Rough figures, taken from calculations and perturbed at random

Task: estimate the approximate HSE06 result for a nearest-neighbor pair of S at an O site and a Ca_Hf substitution in baddeleyite-type HfO2 (remark: Ca_Hf–S_O(+4) may not be converged).
Answer: transition level above valence band (+4/+2) 1.46 eV

Task: estimate the approximate HSE06 result for a complex of Sr at a site normally held by Zr and N at a site normally held by O at nearest-neighbour separation in monoclinic ZrO2.
Answer: transition level above valence band (-1/-3) 3.48 eV

Q: What does approximate HSE06 give for the N vacancy next to a Si vacancy in β-Si3N4?
A: The transition level for 0/-1 relative to the VBM is 1.39 eV.

Task: estimate the approximate HSE06 result for substitutional Mg on the Si sublattice in 4H-SiC.
Answer: -1/-2 thermodynamic level (from VBM) 1.24 eV

Q: What does approximate HSE06 give for Ca in place of one Al atom paired with a Hf atom occupying an Al site in α-Al2O3?
A: The transition level for 0/-1 relative to the VBM is 7.12 eV.

Task: estimate the approximate HSE06 result for the Sn_Ga-V_O complex in β-Ga2O3 (remark: at or just beyond a band edge in HSE06).
Answer: ε(+1/-1) − E_V 4.73 eV

Task: estimate the approximate HSE06 result for boron on the carbon site next to a Be_C substitution in diamond.
Answer: -1/-2 level relative to the VBM 3.92 eV

Task: estimate the approximate HSE06 result for Mg occupying one Zn site and the N_O substitutional defect side by side in wurtzite ZnO (space group P63mc) (remark: the host may rearrange around Mg_Zn–N_O(+3)).
Answer: transition level above valence band (+3/0) 0.77 eV

Q: What does approximate HSE06 give for a vacancy of Hf next to a vacancy of O in hafnon (HfSiO4)?
A: The -2/-3 ionization level above the VBM is 4.37 eV.

Q: What does approximate HSE06 give for F substituting for O and H at an interstitial site on neighbouring sites in cubic Sc2O3 (space group Ia-3)?
A: The transition level above valence band (0/-1) is 5.63 eV.

Task: estimate the approximate HSE06 result for F at an O site next to a Zr vacancy in Hf0.5Zr0.5O2 in hafnia's polar orthorhombic form, with Hf and Zr in alternate (001) planes (remark: the host may rearrange around F_O–v_Zr(0); F_O–v_Zr can rearrange into a lower defect).
Answer: thermodynamic 0/-1 level above the valence band 1.77 eV

Q: What does approximate HSE06 give for the As_N-Ca_Ga pair in wurtzite GaN (remark: As_N–Ca_Ga can rearrange into a lower defect)?
A: The transition level above valence band (+1/0) is 0.43 eV.